Compound & Space group & Case & Method & Remark & Result \\
\hline
RbDyO2 & R-3m & Pd on O's site & ML-HSE06 hybrid DFT & further charges may be stable; 4f levels left out & ε(0/-) − Ev 3.44 eV \\
Re(0001) on NbSi2(0001) (C40 structure) & - & - & ML-r²SCAN+rVV10 & this method failed a lab check & work of separation 5.14 J/m^2 \\
La3PdAg2 & Cmmm & (010) slab & ML-r2SCAN meta-GGA & - & E_vac − EF 2.78 eV \\
titanium containing dissolved boron at 600 kelvin & - & - & ML-r2SCAN meta-GGA & - & GB segregation free energy -0.38 eV \\
ZrOs on Ge(001) & - & - & ML-r2SCAN meta-GGA & - & interface energy 0.74 J/m^2 \\
BaZrV2O8 & P-3m1 & vanadium-site Sn & an ML model of the study of a defect (r²SCAN, against HSE06's band edges, with one trapped carrier's self-interaction removed) & further charges may be stable & defect formation energy at mid-gap under the most favorable growth conditions 2.08 eV \\
amorphous W22S78 & - & - & ML-r²SCAN+rVV10 & a learned potential made the glass & Young's modulus 23.4 GPa \\
InCrF6 & R-3 & - & ML-HSE06 hybrid DFT & - & ε∞ 2.36 \\
cubic ZrO2(110)/InSb(110) interface, fit 2 & - & - & ML-r²SCAN+rVV10 & this method failed a lab check & work of separation 0.61 J/m^2 \\
PtSe2(0001) on top of MoO3(100) & - & - & ML-r²SCAN+rVV10 with HSE06 band edges & this method failed a lab check & Schottky barrier height for electrons 0.28 eV \\
Ta2AlC on O-terminated diamond(110) & - & - & ML-r²SCAN with HSE06 band edges & this method failed a lab check & Schottky barrier height for electrons 3.47 eV \\
SrCuAtO6 & R3 & - & ML-HSE06 hybrid DFT & - & estimated E_gap 2.29 eV \\
CdZnS2 & Pna21 & Zn-site Li & ML-r²SCAN with HSE06 band edges & further charges may be stable & ε(0/-) − Ev 0.28 eV \\
glassy lanthanum aluminum tellurium scandium oxynitride (La0.28Al0.26Te0.23Sc0.23O1.096N0.346) & - & - & ML-r²SCAN+rVV10 & a learned potential made the glass & mass density ρm 5.02 g cm⁻³ \\
V(110)/BeAl2O4(100) & - & - & ML-r²SCAN+rVV10 & this method failed a lab check & work of separation 2.24 J/m^2 \\
46.4Nb$_2$O$_5$·40TiO$_2$·13.6Ga$_2$O$_3$ glass & - & - & ML-r²SCAN+rVV10 & a learned potential made the glass & energy of formation ΔEf -2.83 eV/atom \\
film of RhSn on AlGaN2(0001) & - & - & ML-r²SCAN with HSE06 band edges & this method failed a lab check & Schottky barrier height for electrons 1.57 eV \\
Na5Mn6Ag5Sb4O20 & P-1 & - & ML-r²SCAN+U, with HSE06's ε∞ & - & static dielectric constant κ 13.2 \\
CaY2Te4 & Cmcm & - & ML-r²SCAN+rVV10, averaged at 300 K & - & average effective mass of holes 0.58 m_e \\
a-Sc0.6Pr0.4O1.5/4H-SiC insulator-semiconductor interface & - & - & ML-r²SCAN with hybrid band edges & a learned potential made the glass; this method failed a lab check; 4f levels left out & Ec(Sc0.6Pr0.4O1.5) - Ec(4H-SiC) 0.31 eV \\
glassy Al0.61B0.22Nb0.12W0.05O1.7 & - & - & ML-r2SCAN meta-GGA & a learned potential made the glass & static dielectric constant 8.6 \\
Hg0.125Zn0.875S0.375Te0.625/AlAs0.75Sb0.25 on GaSb(001) & - & - & ML-HSE06+SOC & this method failed a lab check & Ev(Hg0.125Zn0.875S0.375Te0.625) - Ev(AlAs0.75Sb0.25) -0.18 eV \\
Sc3InN(100) on top of Cu2CdSnTe4(001) & - & - & ML-r²SCAN+rVV10 with HSE06 band edges & this method failed a lab check & Schottky barrier height for electrons 0.32 eV \\
amorphous Ge20As20Al17Sb43 & - & - & ML-HSE06 hybrid DFT & a learned potential made the glass & estimated Eg (without band tails) 1.62 eV \\
film of YSe on GaP(100) & - & - & ML-r2SCAN meta-GGA & - & interface energy 0.05 J/m^2 \\
K3Li4Ba4Zn4InF24 & P-43m & - & ML-HSE06 hybrid DFT & - & estimated E_gap 5.71 eV \\
rhombohedral Ga2O3(0001) on top of SrTa4O11(11-22) & - & - & ML-r²SCAN+rVV10 with HSE06 band edges & - & Ev(Ga2O3) - Ev(SrTa4O11) -0.08 eV \\
MnS & Cmcm & interstitial O & an ML model of the study of a defect (r²SCAN+rVV10, against HSE06's band edges) & further charges may be stable & defect formation energy at mid-gap under the most favorable growth conditions 1.71 eV \\
Y2Si4C & Pmmm & - & ML-r2SCAN meta-GGA & - & compression modulus 104 GPa \\
GaP0.0625As0.9375/Al0.6875In0.3125As heterostructure (substrate: GaAs(001)) & - & - & ML-HSE06+SOC & this method failed a lab check & Ec(In0.3125Al0.6875As) - Ec(GaAs0.9375P0.0625) 0.17 eV \\
Y(0001) on Na2O(111) (antifluorite structure) & - & - & ML-r²SCAN+rVV10 with HSE06 band edges & - & Schottky barrier height for electrons 0.81 eV \\
ZrAu & Pmma & Au–Zr antisite pair, charge: 0 & ML-r2SCAN meta-GGA & - & E_f (close antisite pair) 1.66 eV \\